Rough figures, taken from calculations and perturbed at random.

If approximate DFT-HSE06 is used for diffusion of interstitial beryllium in orthorhombic F3Y (Pnma, q=+2), the resulting energy barrier for migration along [0 1 0] is about 1.0 eV.
For diffusion of interstitial helium in zircon-type HfO4Si (I41/amd, q=0), the approximate DFT-HSE06 energy barrier for migration along [0 0 1] is about 0.3 eV.
System: diffusion of interstitial platinum in orthorhombic F3Y (Pnma, q=+2); functional: approximate DFT-HSE06; energy barrier for migration along [0 1 0]: 1.39 eV.
In approximate DFT-r2SCAN, the energy barrier for migration along [0 0 1] associated with diffusion of interstitial indium in zircon-type HfO4Si (I41/amd, q=+1) is about 0.30 eV.
The approximate DFT-HSE06 migration barrier for 3D percolation for diffusion of the Sn(Si)-V(Si) complex in 3C-CSi (F-43m, q=+1, unpaired electrons: 1) is about 8.3 eV.
Evaluating the 2D migration barrier in the (0 0 1) plane for diffusion of interstitial calcium in bulk 2H-Se2W (P63/mmc, q=+2) (remark: r2SCAN's barrier changed by -0.26 eV from the smaller supercell to the larger, so it may not be converged in the cell's size) with approximate DFT-HSE06 gives about 1.4 eV.
